* SrPrAsS [#160], V$_\text{As}$ center: ML-DD-RSH-CAM (remark: further charges may be stable; 4f levels left out) transition level above valence band (+1/0) 1.2 eV